Surrogate-model predictions

According to ML-r2SCAN, tetragonal Ta4Nb4NiPoW (I-4m2) has a bulk modulus of 157 GPa. At the ML-r2SCAN level, monoclinic MoGa2Ta3Li3O15 (P2) shows a bulk modulus of 142 GPa.